Approximate values from a learned model for possibly hypothetical materials (not simulated directly)

ScSiF7 (space group P-1) by ML-DFT-r2SCAN -> formation energy per atom -3.75 eV per atom
junction between Al0.4375Ga0.5625As and ZnS0.4375Te0.5625, pseudomorphic on GaAs(110) by ML-HSE06 + spin-orbit coupling (remark: this method failed a lab check) -> ΔEv (first layer relative to the second layer) 0.12 eV
LuScIn6S12 (space group I4_1/amd) by ML-r²SCAN, quasi-harmonic to first order -> r²SCAN orientation-averaged coefficient of linear thermal expansion at room temperature 8.3 10⁻⁶/K
Zr4Co3 (space group I4/mmm), neutral Co vacancy (VCo), under cobalt-rich conditions by ML-DFT-r2SCAN -> ΔEf 1.42 eV
Ba2Bi4Sb (space group I4/mmm) by ML-DFT-HSE06 -> estimated bandgap energy 0.00 eV
Mg2CdP2 (space group I-42d), P-site F (FP) by ML-DFT-HSE06 (remark: further charges may be stable) -> (0/1−) thermodynamic transition level above the valence band edge 1.88 eV
Co2O2F3 (space group Cc) by ML-r²SCAN+U -> average electron effective mass 7.8 m₀
Mg2SnSiP4 (space group I-4), Sn-site Sb (SbSn) by ML-DD-RSH-CAM (remark: further charges may be stable) -> (0/1−) thermodynamic transition level above the valence band edge 2.28 eV
Te-Ge-Se glass (13 at.% Ge and 6 at.% Se, balance Te) by ML-DFT-r2SCAN (remark: a learned potential made the glass) -> static dielectric constant 30.3
tantalum yttrium silicon oxide glass (Ta0.5Y0.33Si0.17O2.085) by ML-DFT-r2SCAN (remark: a learned potential made the glass) -> form. energy -3.21 eV per atom
amorphous Sc45Al31As24 oxide by ML-DFT-r2SCAN (remark: a learned potential made the glass) -> estimated bandgap with tail states 3.85 eV
YAl3N4 (space group Cm) by ML-r²SCANh -> ε(0) 10.2
Ge6In2O9 (space group P-31m) by ML-r²SCAN+U -> estimated bandgap energy 1.80 eV
glassy Fe-Ti-Co-Zr (16 at.% Ti, 16 at.% Co and 16 at.% Zr, balance Fe) by ML-DFT-r2SCAN (remark: a learned potential made the glass) -> energy of formation from the elements 0.00 eV per atom
Y6Al6ZnGa6 (space group R-3m) by ML-DFT-r2SCAN -> modulus of rigidity (G) 56 GPa
junction between β-Al1.25In0.25Ga0.5O3 and β-Al0.25Ga1.75O3, pseudomorphic on β-AlIn0.25Ga0.75O3(001) by an ML model of a dielectric-dependent hybrid + spin-orbit coupling (remark: this method failed a lab check) -> ΔEv (first layer relative to the second layer) -0.21 eV